Learned estimates of DFT results for known or invented materials.

At the ML-r2SCAN+rVV10 level, amorphous Y53Si21B16Ta10 oxide (remark: a learned potential made the glass) shows a volumetric mass density of 4.72 g/cm3.
According to ML-r2SCAN+rVV10, 35Al₂O₃·54HfO₂·10.9Nb₂O₅ glass (remark: a learned potential made the glass) has a volumetric mass density of 6.12 g/cm3.
According to ML-r2SCAN+rVV10, (Ga₂O₃)₀.₈(SnO₂)₀.₁₀₉(WO₃)₀.₀₇₃(In₂O₃)₀.₀₁₈ glass (remark: a learned potential made the glass) has a formation energy E_f of -1.99 eV per atom.
At the ML-r2SCAN with HSE06's shift level, amorphous Ge44Sb12Se32S12 (remark: a learned potential made the glass; this method failed a lab check) shows a predicted Tauc-plot optical bandgap of 0.67 eV.
At the ML-HSE06 level, SrOF (Pmmn) shows a predicted band gap of 5.07 eV.
At the ML-HSE06+D3 level, Sr₂AsCl (R-3m) shows a predicted band gap of 1.97 eV.
At the ML-r2SCAN+rVV10 level, Cs3VTe2S2 (Fmm2) shows an electron effective mass m* of 1.84 m_0.
According to ML-r2SCAN, amorphous Si40As16Te44 (remark: a learned potential made the glass) has a total dielectric constant (electronic + ionic) of 12.3.
At the ML-r2SCAN level, glassy W₈₇Zn₁₃ (remark: a learned potential made the glass; the modulus is about 15% above a fully relaxed glass's) shows a modulus of elasticity of 211 GPa.
According to ML-r2SCAN+rVV10 with HSE06 band edges, Se vacancy in SrSm2Se4 (I-42d) (in the growth that favours it most) (remark: further charges may be stable) has a defect formation energy with EF halfway between the VBM and CBM of 0.07 eV.
At the ML-r2SCAN+U level, TiAlGe3W5O20 (P1) shows a hole effective mass mp* of 6.8 m_0.
At the ML-r2SCAN level, the Ru-Cu-Zn-Al compound RuCuZnAl (Pmmm) shows a predicted band gap of 0.00 eV.
At the ML-r2SCAN, quasi-harmonic to first order level, HfRhBe (Ima2) shows an average linear CTE at room temperature (r2SCAN) of 8.5 ppm/K.
According to ML-r2SCAN, CdGa₄P₄Se (R3m) has a bulk modulus B0 of 79 GPa.
According to ML-r2SCAN+rVV10 with HSE06 band edges, the hexagonal BaAgSb(10-10)/rhombohedral Cr₂O₃(01-12) interface, lattice match 2 has a VBM of BaAgSb relative to Cr₂O₃ of 3.15 eV.
At the ML-r2SCAN level, the interface between Co₃Hf and a-HfO₂ (remark: a learned potential made the glass) shows an unrelaxed work of separation of 3.04 J m⁻².
At the ML-r2SCAN with hybrid band edges level, Si with an a-Y₀.₆Hf₀.₄O₁.₇ overlayer (remark: a learned potential made the glass; this method failed a lab check) shows an electron injection barrier of 1.64 eV.
According to ML-r2SCAN, the W-Zr-Rh compound W₅ZrRh₄ (Fddd) has an unscreened plasma frequency of 5.26 eV.
At the ML-r2SCAN level, the (01-15) surface of Al6Sb4Te3 (R3) (from the bulk band edges) shows a valence band maximum below the vacuum level of 5.23 eV.
According to ML-r2SCAN, BaCuPu₂S₄ (barium copper plutonium sulfide) (Cmcm) has a predicted band gap of 0.00 eV.
According to ML-r2SCAN, SrSn₇P₁₀ (strontium tin phosphide) (P1) has a hole effective mass mp* of 0.96 m_0.
According to ML-r2SCAN+rVV10, a neutral Te vacancy defect in Mg₃BeTe₄ (magnesium beryllium telluride) (P-43m) (Te-rich limit) has a formation enthalpy of 3.89 eV.
According to ML-r2SCAN+rVV10 with HSE06 band edges, Fm-3m Al(100) on Pnma ThS2(100) (remark: this method failed a lab check) has an electron barrier height of -0.20 eV.
According to ML-r2SCAN, Ce₁₀Ti₂Al₆SiC (Pmma) has a shear modulus G of 35.8 GPa.